Zn (0001) on top of LiCl (110) | ML-r²SCAN+rVV10 (remark: this method failed a lab check) | interface separation energy: 0.35 J m-2